Machine-learning estimates, not calculations

Compound & Functional & Remark & Result \\
\hline
cubic Laves phase NdPt$_{2}$(111)/face-centered cubic Rh(111) interface & ML-estimated r2SCAN+rVV10 & - & work of separation per unit area 4.1 J/m2 \\
cubic LaRu$_{2}$(111)/delafossite PtCoO$_{2}$(0001) interface & ML-estimated r2SCAN+rVV10 & - & work of separation per unit area 4.5 J/m2 \\
t-ZrO$_{2}$(101)/trigonal BiPO$_{4}$(10-10) interface & ML-estimated r2SCAN+rVV10 & - & work of separation per unit area 1.3 J/m2 \\
orthorhombic TaNi$_{3}$(010)/cubic Mo$_{3}$Ga(110) interface & ML-estimated r2SCAN+rVV10 & - & work of separation per unit area 5.6 J/m2 \\
Aea2 Si2CN4(100) on Fm-3m K2SnCl6(100) & ML-estimated r2SCAN+rVV10 & - & work of separation per unit area 0.4 J/m2 \\
rhombohedral Y$_{2}$C(10-14)/orthorhombic BaPd(010) interface & ML-estimated r2SCAN+rVV10 & - & work of separation per unit area 0.9 J/m2 \\
Pt$_{3}$Sn(111) on top of Zr-terminated 211 MAX-structured Zr$_{2}$SnC(0001) & ML-estimated r2SCAN+rVV10 & this method has passed no lab check, and failed one on pairs that react & interface separation energy 4.6 J/m2 \\
hexagonal Co(10-10)/CrB-type NiB(010) interface & ML-estimated r2SCAN+rVV10 & - & work of separation per unit area 3.5 J/m2 \\
TiAl3-type NbGa$_{3}$(001)/cubic NaCl(110) interface & ML-estimated r2SCAN+rVV10 & this method failed a lab check: work of separation & work of separation per unit area 0.6 J/m2 \\
cubic TiIr$_{3}$(100)/cubic YMg(100) interface & ML-estimated r2SCAN+rVV10 & - & work of separation per unit area 4.7 J/m2 \\
Al$_{3}$Sc(111) on top of Al$_{2}$O$_{3}$(100) (β-gallia type) & ML-estimated r2SCAN+rVV10 & this method failed a lab check: a work of adhesion's change between two substrates & interface separation energy 0.4 J/m2 \\
cubic ScPt$_{3}$(111)/monoclinic Pt$_{6}$Si$_{5}$(001) interface & ML-estimated r2SCAN+rVV10 & - & work of separation per unit area 3.5 J/m2 \\
tetragonal ThOS(001)/tetragonal Cu$_{2}$ZnSnSe$_{4}$(100) interface & ML-estimated r2SCAN+rVV10 & - & work of separation per unit area 0.6 J/m2 \\
orthorhombic YF$_{3}$(010)/γ-KNO$_{3}$(11-20) interface & ML-estimated r2SCAN+rVV10 & - & work of separation per unit area 0.4 J/m2 \\
I4/mmm MoSi2(101) on Fm-3m Li2O(111) & ML-estimated r2SCAN+rVV10 & this method failed a lab check: work of separation & work of separation per unit area 0.9 J/m2 \\
tetragonal Ta$_{2}$Se(001)/orthorhombic TiSi(210) interface & ML-estimated r2SCAN+rVV10 & - & work of separation per unit area 0.7 J/m2 \\
Pa-3 PdAs2(110) on P4mm BaTiO3(100) & ML-estimated r2SCAN+rVV10 & this method failed a lab check: work of separation & work of separation per unit area 0.7 J/m2 \\
face-centered cubic Ni(110)/body-centered cubic K(111) interface & ML-estimated r2SCAN+rVV10 & - & work of separation per unit area 1.2 J/m2 \\
C2/m HgCdO2(11-1) on Pmn21 Ag3AsS4(110) & ML-estimated r2SCAN+rVV10 & - & work of separation per unit area 0.5 J/m2 \\
monoclinic TiS$_{3}$(001)/orthorhombic BaBr$_{2}$(001) interface & ML-estimated r2SCAN+rVV10 & - & work of separation per unit area 0.3 J/m2 \\
cubic LaRu$_{2}$(111)/tetragonal PaAs$_{2}$(001) interface & ML-estimated r2SCAN+rVV10 & - & work of separation per unit area 2 J/m2 \\
α-Al(110)/cubic YSe(100) interface & ML-estimated r2SCAN+rVV10 & - & work of separation per unit area 1.1 J/m2 \\
fcc Cu(111)/cubic BN(111)A interface & ML-estimated r2SCAN+rVV10 & this method failed a lab check: work of separation & work of separation per unit area 2 J/m2 \\
tetragonal Mo$_{5}$Si$_{3}$(110)/orthorhombic HfSi(001) interface & ML-estimated r2SCAN+rVV10 & - & work of separation per unit area 3.6 J/m2 \\